Within ML-r²SCAN, amorphous SiO2/HfO2 with an oxide layer of 75% Ti and 25% Na (remark: a learned potential made the glass; this method failed a lab check; the HfO2 is largely crystalline) is found to have a threshold shift of -0.597 V.
(Nb,Sn)Ox-inserted amorphous SiO₂/HfO₂ (inserted cations: 75% Nb, 25% Sn) was studied in ML-r²SCAN (remark: a learned potential made the glass; this method failed a lab check; the HfO2 is largely crystalline), where its threshold shift equals -0.217 V.
Within ML-r²SCAN, a-SiO₂/a-HfO₂ (P oxide layer, 10.9×10¹⁴ cations cm⁻²) (remark: a learned potential made the glass; this method failed a lab check; the HfO2 is largely crystalline) is found to have a threshold shift of -0.478 V.
(Ac,Mo)Ox-inserted amorphous SiO₂/HfO₂ (inserted cations: 75% Ac, 25% Mo) was studied in ML-r²SCAN (remark: a learned potential made the glass; this method failed a lab check; the HfO2 is largely crystalline), where its threshold shift equals -0.528 V.
Within ML-r²SCAN, (Pr,Sr)Ox-inserted amorphous SiO₂/HfO₂ (inserted cations: 50% Pr, 50% Sr) (remark: a learned potential made the glass; this method failed a lab check; the HfO2 is largely crystalline) is found to have a threshold shift of -0.948 V.
Within ML-r²SCAN, (Lu,Mg)Ox-inserted amorphous SiO₂/HfO₂ (inserted cations: 75% Lu, 25% Mg) (remark: a learned potential made the glass; this method failed a lab check; the HfO2 is largely crystalline) is found to have a threshold shift of -0.264 V.
Within ML-r²SCAN, (Ta,V)Ox-inserted amorphous SiO₂/HfO₂ (inserted cations: 50% Ta, 50% V) (remark: a learned potential made the glass; this method failed a lab check; the HfO2 is largely crystalline) is found to have a threshold shift of -0.288 V.
(Sn,Zr)Ox-inserted amorphous SiO₂/HfO₂ (inserted cations: 75% Sn, 25% Zr) was studied in ML-r²SCAN (remark: a learned potential made the glass; this method failed a lab check; the HfO2 is largely crystalline), where its threshold shift equals -0.057 V.
(Be,W)Ox-inserted amorphous SiO₂/HfO₂ (inserted cations: 75% Be, 25% W) was studied in ML-r²SCAN (remark: a learned potential made the glass; this method failed a lab check; the HfO2 is largely crystalline), where its threshold shift equals 0.095 V.
Within ML-r²SCAN, amorphous SiO2/HfO2 with an oxide layer of 75% Zr and 25% Nd (remark: a learned potential made the glass; this method failed a lab check; the HfO2 is largely crystalline) is found to have a threshold shift of -0.225 V.
(La,Yb)Ox-inserted amorphous SiO₂/HfO₂ (inserted cations: 50% La, 50% Yb) was studied in ML-r²SCAN (remark: a learned potential made the glass; this method failed a lab check; the HfO2 is largely crystalline), where its threshold shift equals -0.468 V.
Within ML-r²SCAN, (Ga,Na)Ox-inserted amorphous SiO₂/HfO₂ (inserted cations: 50% Ga, 50% Na) (remark: a learned potential made the glass; this method failed a lab check; the HfO2 is largely crystalline) is found to have a threshold shift of -0.855 V.
Within ML-r²SCAN, (Ce,Sr)Ox-inserted amorphous SiO₂/HfO₂ (inserted cations: 75% Ce, 25% Sr) (remark: a learned potential made the glass; this method failed a lab check; the HfO2 is largely crystalline) is found to have a threshold shift of -0.592 V.
Within ML-r²SCAN, (Sc,La)Ox-inserted amorphous SiO₂/HfO₂ (inserted cations: 75% Sc, 25% La) (remark: a learned potential made the glass; this method failed a lab check; the HfO2 is largely crystalline) is found to have a threshold shift of -0.282 V.
(Y,P)Ox-inserted amorphous SiO₂/HfO₂ (inserted cations: 75% Y, 25% P) was studied in ML-r²SCAN (remark: a learned potential made the glass; this method failed a lab check; the HfO2 is largely crystalline), where its threshold shift equals -0.345 V.
Within ML-r²SCAN, (Hf,Eu)Ox-inserted amorphous SiO₂/HfO₂ (inserted cations: 75% Hf, 25% Eu) (remark: a learned potential made the glass; this method failed a lab check; the HfO2 is largely crystalline) is found to have a threshold shift of -0.224 V.